Machine-learning estimates, not calculations

Crystal & Space group & Case & Functional & Remark & Result \\
\hline
alpha-Ge & - & Te substituting for Ge paired with W replacing a Ge atom & ML-predicted HSE06 & - & binding energy (positive if they attract) (Te_Ge(+2) + W_Ge(0) + e⁻ → Te_Ge–W_Ge(+1)) 0.87 eV \\
rutile SnO2 & P42/mnm & Ga substituting for Sn adjacent to Sr occupying one Sn site & surrogate HSE06 & - & binding energy (positive if they attract) (Ga_Sn(-1) + Sr_Sn(-2) → Ga_Sn–Sr_Sn(-3)) -0.6 eV \\
Ga2O3 & - & +3 state of the Br interstitial, β-phase & surrogate r2SCAN & - & long-range migration barrier 0.72 eV \\
crystalline InGaZnO4, with Ga and Zn ordered in rows & - & La replacing an In atom paired with S substituting for O & ML-HSE06 & shallow levels aren't counted & E_C − ε(+5/+4) 2.97 eV \\
monoclinic HfO2 & - & nearest-neighbour pair of the Mn-on-Hf substitution and F on the O sublattice & ML-HSE06 & - & energy gain upon F_O(+1) + Mn_Hf(-2) → F_O–Mn_Hf(-1) 0.9 eV \\
diamond cubic Si & Fd-3m & vacant Si site and the Mn interstitial side by side & estimated HSE06 & - & binding energy associated with v_Si(-1) + Mn_i(+1) → v_Si–Mn_i(0) 2.86 eV \\
zinc-blende BAs & - & Fe on B's site next to Sr on B's site & ML-HSE06 & shallow levels aren't counted & location of ε(0/-1) above the valence band edge 0.89 eV \\
TiO2 & P42/mnm & interstitial Fe atoms, q = +3, rutile & ML-HSE06 & - & activation energy for migration 1.18 eV \\
alpha-Al2O3 & - & Mg on the Al sublattice and Na at a site normally held by Al on neighbouring sites & ML-estimated HSE06 & - & binding energy with pair and constituents neutral 0.91 eV \\
HfZrO4 & Pc & Ca_Hf-F_O complex, an ordered alloy & ML-HSE06 & shallow levels aren't counted & thermodynamic charge transition level (+1/-1) from the valence band 1 eV \\
fluorite CaF2 & - & As_F substitutional defect in the first coordination shell of Se at a site normally held by F & surrogate HSE06 & shallow levels aren't counted & E(-2/-3) − E_VBM 6.68 eV \\
zinc-blende GaSb & - & Ta(i)^+1 & ML-estimated r2SCAN & - & hopping barrier for long-range diffusion 1.38 eV \\